Machine-learning estimates, not calculations

We ran ML-estimated r2SCAN+rVV10 on a film of fcc Ag (111) on cubic LaCd (111) and found that its interface separation energy is 2.06 J/m^2.
When a film of tetragonal Ti4O5 (001) on orthorhombic BaCl2 (100) is calculated with ML-estimated r2SCAN+rVV10 (remark: this method failed a lab check: work of separation), the interface separation energy is 0.61 J/m^2.
When a film of monoclinic TiO (001) on bcc Ta (111) is calculated with ML-estimated r2SCAN+rVV10, the interface separation energy is 3.21 J/m^2.
When C2/m Pt3Si(11-1) on P-3m1 MgO2H2(0001) is calculated with ML-estimated r2SCAN+rVV10 (remark: this method failed a lab check: work of separation), the interface separation energy is 0.49 J/m^2.
When a film of tetragonal TiAl (101) on rhombohedral ZnSnF6 (01-12) is calculated with ML-estimated r2SCAN+rVV10 (remark: this method failed a lab check: work of separation), the interface separation energy is 2.84 J/m^2.
We ran ML-estimated r2SCAN+rVV10 on a film of tetragonal YSi2 (001) on cubic SiGe (110) (remark: this method failed a lab check: work of separation) and found that its interface separation energy is 1.76 J/m^2.
We ran ML-estimated r2SCAN+rVV10 on I41/a SrMoO4(001) on P-3m1 Rb2PtC2(10-10) and found that its interface separation energy is 0.37 J/m^2.
When a film of hexagonal La (0001) on cubic ZrO2 (111) is calculated with ML-estimated r2SCAN+rVV10 (remark: this method failed a lab check: work of separation), the interface separation energy is 1.62 J/m^2.
When a film of orthorhombic BaAg2 (011) on hexagonal LiPd (0001) is calculated with ML-estimated r2SCAN+rVV10, the interface separation energy is 1.97 J/m^2.
When P-6m2 WC(10-10) on Fd-3m NdMg2(100) is calculated with ML-estimated r2SCAN+rVV10, the interface separation energy is 3.29 J/m^2.
We ran ML-estimated r2SCAN+rVV10 on Fm-3m Pt(111) on I4/mmm La2O2Te(101) (remark: this method failed a lab check: work of separation) and found that its interface separation energy is 1.15 J/m^2.
When a film of tetragonal CuGaTe2 (110) on rhombohedral KDyS2 (10-14) is calculated with ML-estimated r2SCAN+rVV10, the interface separation energy is 0.44 J/m^2.
We ran ML-estimated r2SCAN+rVV10 on a film of WC-type MoP (0001) on rhombohedral InF3 (01-12) (remark: this method failed a lab check: work of separation) and found that its interface separation energy is 2.23 J/m^2.
We ran ML-estimated r2SCAN+rVV10 on a film of cubic ZrRh3 (111) on C15 ScNi2 (111) and found that its interface separation energy is 4.45 J/m^2.
When a film of orthorhombic IrSi (011) on cubic BaO (100) is calculated with ML-estimated r2SCAN+rVV10 (remark: this method failed a lab check: work of separation), the interface separation energy is 1.37 J/m^2.
We ran ML-estimated r2SCAN+rVV10 on the TaSi2 (11−21)/Co (0001) interface (remark: this method has passed no lab check, and failed one on pairs that react) and found that its work of interfacial separation per unit area is 4.22 J/m^2.